a-K46La39Ba15 was studied in ML-DFT-r2SCAN (remark: a learned potential made the glass; the modulus is about 15% above a fully relaxed glass's), where its Young's modulus equals 16 GPa.